Estimates for ideal, clean interfaces

Na2O(110) (antifluorite structure) covered by Li(110) by estimated r2SCAN+rVV10 (remark: this method failed a lab check: a work of adhesion's change between two substrates) → reversible work per unit area to separate the interface into two free surfaces 1.04 J/m2
Nb2O5(100) (B-type pentoxide structure) covered by Ba(110) by estimated r2SCAN+rVV10 (remark: this method failed a lab check: a work of adhesion's change between two substrates) → reversible work per unit area to separate the interface into two free surfaces 1.7 J/m2